Machine-learning estimates, not calculations

| formula | method | remark | work of separation [J/m²] |
|---|---|---|---|
| R-3m Ba2PCl(10-14) on Pm-3m Na3OCl(110) | ML-estimated r2SCAN+rVV10 | - | 0.63 |
| Cmc21 bismuth metasilicate (100) on Pnma YCuS2(100) | ML-estimated r2SCAN+rVV10 | - | 1.2 |
| C2/m Pt3Si(11-1) on Pm-3m SrHg(100) | ML-estimated r2SCAN+rVV10 | - | 2.7 |
| P-3m1 hafnium ditelluride (0001) on Imm2 Cu2SnTe3(010) | ML-estimated r2SCAN+rVV10 | - | 0.24 |
| C2/c Ta6S(001) on Cmcm magnesium dititanate (001) | ML-estimated r2SCAN+rVV10 | this method failed a lab check: work of separation | 3.09 |
| Pm-3m TmMg(100) on Im-3m chromium(100) | ML-estimated r2SCAN+rVV10 | - | 2.45 |
| Pm-3n Nb3Pt(111) on Pnma thorium disulfide (001) | ML-estimated r2SCAN+rVV10 | this method failed a lab check: work of separation | 2.34 |
| P63/mmc potassium antimonide (0001) on P6322 barium aluminate (0001) | ML-estimated r2SCAN+rVV10 | - | 0.91 |